# ML estimates for known or invented materials (not simulated directly)

ML-r2SCAN+rVV10 with HSE06 band edges predicts that a copper(111) coating on barium fluoride (111) has an n-type Schottky barrier height of 3.59 eV. ML-HSE06 predicts that orthorhombic CrTiO₅ [Pnma] has an electronic dielectric constant of 4.43. ML-r2SCAN+rVV10 gives amorphous W50Ge29In21 oxide (remark: a learned potential made the glass) a Young's modulus of 44.3 GPa. ML-r2SCAN gives a neutral palladium vacancy in rhombohedral Sc₄Pd₃Cu [R3̄m] (Pd-rich limit) an E_f of 2.16 eV. ML-HSE06 gives tetragonal Y₂ScAl₂ [P4/mbm] an estimated band gap of 0.00 eV. ML-r2SCAN+rVV10 gives the (001) surface of KTmCl4 [C2/c] (remark: 4f levels left out) a valence band maximum below the vacuum level of 7.57 eV. ML-r2SCAN predicts that a (101̄1)-oriented surface of rhombohedral Tm₂Pd₁₂As₇ [R32] has a r2SCAN-calculated adsorption energy E_ads for H₂O of -0.88 eV. ML-r2SCAN gives Zr₂₈.₆Y₆.₇O₅₉.₅N₅.₂ glass (remark: a learned potential made the glass) a static dielectric constant ε0 of 23.8.